These calculated values have been blurred a little, so none is exact

approximate HSE06 run on bulk 2H-WS2, Re_W substitutional defect adjacent to substitutional O on the S site (remark: the donor level of Re_W is probably too deep) finished: energy gain upon O_S(0) + Re_W(0) → O_S–Re_W(0) = -0.11 eV
approximate HSE06 run on monoclinic ZrO2 [P21/c], Sr on Zr's site next to Sr on Zr's site finished: stabilization energy of the pair in Sr_Zr(-2) + Sr_Zr(-2) → Sr_Zr–Sr_Zr(-4) = -0.79 eV
approximate HSE06 run on rock-salt MgO, F_O-H_i complex finished: pair binding energy for a Fermi level at the valence band's top = -0.22 eV
approximate HSE06 run on monoclinic HfO2, La-on-Hf substitution directly beside the Ta-on-Hf substitution finished: complex binding energy with E_F at mid-gap = 0.1 eV
approximate HSE06 run on cubic CaF2, extra, interstitial F atom paired with a H interstitial finished: defect-pair binding energy for F_i(0) + H_i(+1) → F_i–H_i(+1) = 0.48 eV
approximate HSE06 run on diamond, complex of a C_i interstitial and interstitial hydrogen finished: equilibrium binding energy at mid-gap = 3.85 eV
approximate HSE06 run on zinc-blende ZnSe, Cl on Se's site next to N on Se's site finished: neutral binding energy = 2.06 eV
approximate HSE06 run on wurtzite AlN, nearest-neighbour pair of Ca occupying one Al site and the Be_Al substitutional defect finished: Fermi-level-dependent binding energy at mid-gap = -0.39 eV